About these data: all values are estimated by a machine-learned model of the named method and are neither calculated nor measured. Some random noise has been added.

The entry for Se on Ge's site next to Sr on Ge's site in diamond-cubic Ge (Fd-3m) records the ML-HSE06 Eb (energy cost of separating the pair) for neutral defects as about 2.4 eV.
For potassium(110) on rock salt-structured titanium carbide (110) with nitrogen at a coverage of 1.83 ML where the two meet (remark: not checked against measurements), the ML-r2SCAN relaxed interfacial work of separation is 1.2 J m⁻².
The complex binding energy (neutral pair from neutral constituents, positive = bound) obtained with ML-HSE06 for the Mn<sub>i</sub>–Mn<sub>i</sub> complex in cubic diamond (C) is 4.0 eV.
Entry for the H-Au pair (H(Te)–Au(i)) in zinc-blende CdTe (F-43m): ML-HSE06 binding energy Eb for neutral pair from neutral constituents (> 0 is attractive) = 1.2 eV.
Estimated relaxed separation work (lower of the values for leaving the impurity on the film or on the substrate) for antimony(0001) bonded to ruthenium diboride-structured ruthenium diboride (110) with 3.8 magnesium atoms per square nanometre in between (remark: not checked against measurements) (ML-r2SCAN): 0.9 J m⁻².
